Estimated by a model fitted to DFT

Compound; Method; Remark; Interfacial work of separation [J m-2]
hexagonal gallium(II) sulfide (0001)/trigonal bismuth phosphate (10-10); surrogate r²SCAN+rVV10; -; 0.1
tetragonal dititanium nitride (110)/hexagonal zirconium diboride (0001); surrogate r²SCAN+rVV10; -; 6.19
cubic iridium(111)/zinc-blende beryllium telluride (100); surrogate r²SCAN+rVV10; this method failed a lab check: work of separation; 2.3
hexagonal Sc5Si3(10-10)/hexagonal Pt2Si3(10-10); surrogate r²SCAN+rVV10; -; 3.1